Task: estimate the ML-r2SCAN with HSE06 band edges result for O on N's site in SrBe2N2 (I4/mcm) (in the growth that favours it most) (remark: further charges may be stable).
Answer: formation energy with Fermi level in mid gap -0.45 eV

Task: estimate the ML-r2SCAN+rVV10 with HSE06 band edges result for the CoGa(110)/magnesium germanium arsenide (110) interface (remark: this method failed a lab check).
Answer: electron barrier 0.50 eV

Task: estimate the ML-r2SCAN+rVV10 result for FeTe3Zr (P2_1/m, #11) (remark: without LO-TO splitting).
Answer: top optical phonon 228 cm-1

Task: estimate the ML-r²SCAN result for the neutral Ru vacancy in FeO4Ru (Cmmm, #65) (Ru-rich).
Answer: defect formation energy 6.58 eV

Task: estimate the ML-HSE06+SOC result for the interface of In0.875Ga0.125As0.5625Sb0.4375 with In0.5625Al0.4375As0.875P0.125 on GaSb(001) (remark: this method failed a lab check).
Answer: hole barrier from the first layer into the second 0.51 eV

Task: estimate the ML-HSE result for the Ba vacancy in B38BaN38 (P-1, #2) (remark: further charges may be stable).
Answer: transition level above valence band (0/-1) 0.50 eV

Q: What does ML-r²SCAN give for CuRuTi2 (P4/mmm, #123)?
A: The bulk modulus is 177 GPa.

Q: What does ML-HSEsol give for Gd2MgBi6O13 (Pmmm) (remark: without LO-TO splitting)?
A: The top optical phonon is 664 cm-1.